Machine-learning estimates, not calculations

P63/mmc Mg(0001) on P4/mmm TiAl(110) was studied in estimated r2SCAN+rVV10, where its interfacial work of separation equals 1.91 J/m².
Cu3Au(111)/La2SiO5(−101) was studied in estimated r2SCAN+rVV10 (remark: this method failed a lab check: a work of adhesion's change between two substrates), where its interfacial work of separation equals 0.95 J/m².
Within estimated r2SCAN+rVV10, the Fd-3m LuRh2(110)/I-42d ZnGeP2(110) interface (remark: this method failed a lab check: work of separation) is found to have an interfacial work of separation of 3.06 J/m².
Within estimated r2SCAN+rVV10, AgMg(110)/polar orthorhombic hafnia-structured HfO2(110) (remark: this method failed a lab check: a work of adhesion's change between two substrates) is found to have an interfacial work of separation of 1.43 J/m².
Within estimated r2SCAN+rVV10, the C2/m Hf2Te(100)/Cmcm Fe3Al2Si4(010) interface is found to have an interfacial work of separation of 2.55 J/m².
Within estimated r2SCAN+rVV10, the Pnma YScO3(100)/P42/m PdS(101) interface is found to have an interfacial work of separation of 1.18 J/m².
Within estimated r2SCAN+rVV10, Cd(0001) on RuSi(110) (caesium chloride structure) (remark: this method has passed no lab check, and failed one on pairs that react) is found to have an interfacial work of separation of 1.56 J/m².
Within estimated r2SCAN+rVV10, the Fm-3m TiC(100)/Pm-3n W(100) interface is found to have an interfacial work of separation of 4.49 J/m².
Within estimated r2SCAN+rVV10, the Im-3m Li(100)/R-3m PdCoO2(0001) interface is found to have an interfacial work of separation of 4.93 J/m².
Within estimated r2SCAN+rVV10, the Pa-3 PdAs2(110)/F-43m InAs(110) interface (remark: this method failed a lab check: work of separation) is found to have an interfacial work of separation of 1.19 J/m².
Within estimated r2SCAN+rVV10, Ag(111)/YTaO4(−111) (remark: this method failed a lab check: a work of adhesion's change between two substrates) is found to have an interfacial work of separation of 0.6 J/m².
Within estimated r2SCAN+rVV10, R-3m BaTiF6(10-10) on R-3 BaSnF6(10-10) is found to have an interfacial work of separation of 0.91 J/m².
Within estimated r2SCAN+rVV10, P-3m1 Ta2C(0001) on I4/mmm WSi2(101) is found to have an interfacial work of separation of 4.71 J/m².
Fm-3m InTe(111) on C2/m Gd3BiO3(001) was studied in estimated r2SCAN+rVV10 (remark: this method failed a lab check: work of separation), where its interfacial work of separation equals 0.73 J/m².
the P4/mmm CoPt(100)/F-43m GaAs(111)B interface was studied in estimated r2SCAN+rVV10 (remark: this method failed a lab check: work of separation), where its interfacial work of separation equals 2.82 J/m².
Within estimated r2SCAN+rVV10, the 6H SiC(0001)A/P63mc GaN(0001)B interface is found to have an interfacial work of separation of 7.26 J/m².